About these data: all values are estimated by a machine-learned model of the named method and are neither calculated nor measured. Some random noise has been added.

Entry for a defect pair of a vacant Ge site and Ca substituting for Ge in rutile GeO2: ML-HSE06 binding energy (positive if they attract) (between neutral defects) = 0.4 eV.
The ML-HSE06 value of the pairwise binding energy for MoSe₂ monolayer with an added zinc atom on top of the layer sitting right next to vanadium on the Mo sublattice (remark: all defects neutral) is 1.7 eV.
What does ML-HSE06 give for the E_bind (isolated defects minus complex) for neutral pair from neutral constituents of the Cr-Sc pair (Cr_i–Sc_i) in cubic ZnTe? about 0.5 eV.
ML-HSE06 puts the pair binding energy (> 0 is attractive) for neutral defects for an As–Bi defect pair (As(C)–Bi(C)) in 4H-carborundum at 0.1 eV.
According to ML-HSE06, the binding energy (positive if they attract) (between neutral defects) for a pair made of substitutional Mo on the Si site and interstitial vanadium in sinoite (Si2N2O) equals 5.5 eV.
The short answer is that the ML-HSE06 complex binding energy for neutral pair from neutral constituents (energy cost of separating the pair) for Co on Sr's site next to Ge on Sr's site in tetragonal SrTiO3 (I4/mcm) is 0.9 eV.
ML-HSE06 | Cd on Ga's site next to Sc on Ga's site in zinc-blende GaAs (F-43m) | binding energy of the complex (neutral defects, > 0 is attractive) | 1.1 eV
Note on a N interstitial next to a Sc atom occupying a Zr lattice site in monoclinic ZrO2: pairing energy for neutral pair from neutral constituents (energy cost of separating the pair) with ML-HSE06 is 1.5 eV.
For reference, the ML-HSE06 binding energy (neutral defects, positive = bound) for an Y_Ga-Mnᵢ pair in GaInO₄Zn (P2/m, ordered alloy) is about 0.6 eV.
For Te on O's site next to interstitial Li in α-Al2O3 (R-3c), ML-HSE06 gives the binding energy (positive if they attract) (between neutral defects) as -0.3 eV.
Note on the 1NN complex of an adsorbed hydrogen atom with an adsorbed sodium atom in MoS₂ monolayer: neutral complex binding energy with ML-HSE06 is 1.21 eV.
The predicted binding energy Eb (neutral pair from neutral constituents, positive if bound) for H on S's site next to Pd on Mo's site in 2H-MoS2 (P63/mmc), using ML-HSE06, is 1.3 eV.
